Surrogate-model predictions

Crystal  Symmetry  System  Theory  Migration barrier [eV]
Al₂O₃  C2/m  vacancy-assisted diffusion of substitutional Ni on Al sites, θ-phase, 4- charge state  ML-predicted hybrid DFT (HSE06)  2.34
Y₂O₃  Ia3̄  migration of the W interstitial, bixbyite, neutral charge state  surrogate DFT (r2SCAN)  2.04
GeO₂  P4₂/mnm  migration of the H interstitial, rutile, 1- charge state  ML-DFT (r2SCAN)  0.66
SiC  P6₃mc  vacancy-assisted diffusion of substitutional W on C sites, 4H, 2- charge state  ML-estimated hybrid DFT (HSE06)  4.13
ZrO₂  P4₂/nmc  migration of the Be interstitial, tetragonal, 2+ charge state  estimated DFT (r2SCAN)  1.22
Rh  -  vacancy-assisted diffusion of substitutional Nb on Rh sites  ML-estimated DFT (r2SCAN)  1.8
Al  -  vacancy-assisted diffusion of substitutional Br on Al sites  ML-DFT (r2SCAN)  0.98
TiSi₂  Fddd  vacancy-assisted diffusion of substitutional Nb on Si sites, C54  ML-predicted DFT (r2SCAN)  1.54